Estimates for ideal, clean interfaces

| Compound | Method | Remark | Result |
|---|---|---|---|
| TiC(100)/Ti(10-10) junction | estimated r2SCAN+rVV10 | - | interface separation energy 3.99 J/m² |
| film of Pb(111) on rutile-type IrO2(110) | estimated r2SCAN+rVV10 | this method has passed no lab check, and failed one on pairs that react | work of interfacial separation per unit area 1.77 J/m² |
| Sc3InN(110)/LuMg(100) junction | estimated r2SCAN+rVV10 | - | interface separation energy 2.16 J/m² |
| Ta2Te3(20-1)/CuAlTe2(110) junction | estimated r2SCAN+rVV10 | this method failed a lab check: work of separation | interface separation energy 0.2 J/m² |
| Fm-3m Ir(111) on P63mc ZnO(10-10) | estimated r2SCAN+rVV10 | this method failed a lab check: work of separation | interface separation energy 1.86 J/m² |
| CaMg2Sb2(0001)/cubic HfO2(111) junction | estimated r2SCAN+rVV10 | - | interface separation energy 0.76 J/m² |
| Cu2GeTe3(101)/K3Bi(10-10) junction | estimated r2SCAN+rVV10 | this method failed a lab check: work of separation | interface separation energy 0.64 J/m² |
| Sn(101)/Pd2Ge(10-10) junction | estimated r2SCAN+rVV10 | - | interface separation energy 2.22 J/m² |
| Nb3Ge(100)/RbAlF4(001) junction | estimated r2SCAN+rVV10 | this method failed a lab check: work of separation | interface separation energy 0.29 J/m² |
| TmTl(100)/CaMg2As2(0001) junction | estimated r2SCAN+rVV10 | this method failed a lab check: work of separation | interface separation energy 1.45 J/m² |
| Pm-3m YZn(100) on Pmc21 ScAlN2(110) [wurtzite (10-10)] | estimated r2SCAN+rVV10 | this method failed a lab check: work of separation | interface separation energy 1.87 J/m² |
| Fm-3m Rb2PtCl6(100) on P-421m BaS3(001) | estimated r2SCAN+rVV10 | - | interface separation energy 0.23 J/m² |
| TiSb2(101)/Gd3GaO6(110) junction | estimated r2SCAN+rVV10 | this method failed a lab check: work of separation | interface separation energy 0.79 J/m² |
| WN(10-10)/HfRu(110) junction | estimated r2SCAN+rVV10 | - | interface separation energy 3.07 J/m² |
| Nb2C(011)/LaMg(100) junction | estimated r2SCAN+rVV10 | - | interface separation energy 2.34 J/m² |
| SrHCl(001)/Te2SO7(010) junction | estimated r2SCAN+rVV10 | - | interface separation energy 0.19 J/m² |
| HfH2(112)/Fe2O3(10-11) junction | estimated r2SCAN+rVV10 | this method failed a lab check: work of separation | interface separation energy 2.76 J/m² |
| Pt2Si(101)/MgMoO4(010) junction | estimated r2SCAN+rVV10 | this method failed a lab check: work of separation | interface separation energy 0.37 J/m² |
| Sb2AsS2(20-1)/GaP(110) junction | estimated r2SCAN+rVV10 | - | interface separation energy 0.42 J/m² |
| TaSi2(10-10)/FeCo(110) junction | estimated r2SCAN+rVV10 | - | interface separation energy 3.98 J/m² |
| P42/mnm CoGa3(111) on P63/mmc MoSe2(0001) | estimated r2SCAN+rVV10 | this method failed a lab check: work of separation | interface separation energy 0.63 J/m² |
| WB(112)/Na3OCl(100) junction | estimated r2SCAN+rVV10 | this method failed a lab check: work of separation | interface separation energy 2.02 J/m² |
| Co2MnGa(100)/HoRh(110) junction | estimated r2SCAN+rVV10 | - | interface separation energy 3.59 J/m² |
| film of Mo(110) on MnP-type NiGe(111) | estimated r2SCAN+rVV10 | this method has passed no lab check, and failed one on pairs that react | work of interfacial separation per unit area 4.13 J/m² |